In place of calculations or measurements, all entries below give a machine-learned model's estimate of what the named method would yield. Some random noise has been added.

Going by surrogate r²SCAN, the relaxed interfacial work of separation for Sn (100) in contact with ReB2 (11-20) (rhenium diboride type) across an interface containing an amount of N equivalent to 3/4 ML (remark: not checked against measurements) should be 0.9 J/m².
Result for the K (110)/TaN-terminated TaN (10-11) (tungsten carbide structure) boundary decorated with Mn at a coverage of 1.33 ML (remark: this method has passed no lab check, and failed one on pairs that react), surrogate r2SCAN+rVV10 level, work of separation: 1.17 J/m².
Q: What is the surrogate r²SCAN work of separation for the Cr (110)/Si3N4 (10-10) (β-silicon nitride structure) boundary decorated with 9.1 F atoms per square nanometre (remark: not checked against measurements)? A: 0.7 J/m².
Surrogate r2SCAN+rVV10 predicts the relaxed film-substrate work of separation for Ni (111) on WO3 (010) (monoclinic tungsten trioxide type) with 13.5 atoms of F per square nanometre trapped beneath the film (remark: this method failed a lab check: a work of adhesion's change between two substrates) to be 0.39 J/m².
For a system consisting of the Ir (001)-on-Pd2Si (10-11) (Fe2P type) interface carrying 3.9e14 Zr atoms per square centimetre (remark: not checked against measurements), the surrogate r²SCAN work of separation (relaxed, with the impurity staying on whichever surface gives the lower energy) is 3.0 J/m².
The relaxed work of separation (impurity left on the energetically preferred surface) for a layer of Au (111) on a substrate of SrO-terminated SrTiO3 (001) (cubic perovskite type) with 2.2 atoms of B per square nanometre sandwiched between them (remark: this method failed a lab check: a work of adhesion's change between two substrates), according to surrogate r2SCAN+rVV10, is 1.3 J/m².
The surrogate r2SCAN+rVV10 functional places the relaxed work of separation for TiN (001) (rock salt type) covered first with Cl at an areal density of 12.4 nm^-2 and then with Ag (001) (remark: this method has passed no lab check, and failed one on pairs that react) at 1.72 J/m².
In this work, the separation energy per unit area (after relaxation, impurity kept on the side that minimizes the energy) for the Cu (111)/MoSi-terminated Mo3Si (001) (A15 type) boundary decorated with 6.3 atoms/nm² of H (remark: this method has passed no lab check, and failed one on pairs that react) at the surrogate r2SCAN+rVV10 level is 2.63 J/m².
The table lists the surrogate r²SCAN relaxed film-substrate work of separation for a layer of Pd (111) on a substrate of IrO2 (110) (rutile type) with 10.0 S atoms per square nanometre sandwiched between them (remark: not checked against measurements) as 1.1 J/m².
As for an interface holding 4.7 atoms of C per square nanometre between Pt (001) and IrO2 (100) (rutile type) (remark: this method has passed no lab check, and failed one on pairs that react), the interfacial work of separation with surrogate r2SCAN+rVV10 comes out at 2.5 J/m².
The short answer is that the surrogate r²SCAN relaxed work of separation (impurity left on the energetically preferred surface) for the Pd (111)/MoC (10-10) (tungsten carbide type) junction incorporating H at an areal density of 7.3 nm^-2 (remark: not checked against measurements) is 2.08 J/m².
Entry for an overlayer of Pt (111) on Ga-terminated Ti2GaC (0001) (211 MAX type) with 12.3 F atoms per square nanometre at the buried interface (remark: not checked against measurements): surrogate r²SCAN work of adhesion (energy per area to part the interface into relaxed surfaces, leaving the impurity where the energy is lower) = about 2.1 J/m².
Surrogate r²SCAN work of separation for NbC (001) (rock salt type) coated with Ru (0001), with 2.9e14 atoms/cm² of S at the boundary (remark: not checked against measurements): about 1.2 J/m².
Estimated work of separation after relaxation for CuAu (101) bonded to LaAlO3 (10-10) (rhombohedral perovskite type) with N at a dose of 2.1e14 cm^-2 in between (remark: this method failed a lab check: a work of adhesion's change between two substrates) (surrogate r2SCAN+rVV10): 0.93 J/m².
Density functional theory with surrogate r²SCAN puts the film-substrate work of separation (including relaxation, with the impurity remaining on the surface where it is more stable) for an overlayer of Nb (110) on HfO2 (101) (tetragonal zirconia structure) with 5.9 atoms/nm² of Cr at the buried interface (remark: not checked against measurements) at 1.1 J/m².
In surrogate r2SCAN+rVV10, the interfacial work of separation (both surfaces relaxed, impurity retained by the one that binds it more strongly) associated with Pd (001) on B-terminated Mo2B (001) (CuAl2 type) with 8.2e14 B atoms per square centimetre between them (remark: this method has passed no lab check, and failed one on pairs that react) is about 3.3 J/m².
The short answer is that the surrogate r2SCAN+rVV10 film-substrate work of separation (including relaxation, with the impurity remaining on the surface where it is more stable) for a layer of Mo (110) on a substrate of VB (101) (CrB type) with Cl at a dose of 5.9e14 cm^-2 sandwiched between them (remark: this method has passed no lab check, and failed one on pairs that react) is 0.6 J/m².
